Properties predicted by machine learning for materials that may not exist:

compound & space group & method & B/G \\
\hline
MgSeO4 & Cmcm & ML-r2SCAN meta-GGA & 1.48 \\
Cd$_3$Rb$_2$O$_4$ & C2/c, No. 15 & ML-r2SCAN meta-GGA & 3.02 \\
MoZnCa$_2$O$_6$ & C2/m, No. 12 & ML-r2SCAN meta-GGA & 2.63 \\
Ir$_2$Rh$_3$Mg & P$\bar{4}$m2, No. 115 & ML-r2SCAN meta-GGA & 1.84 \\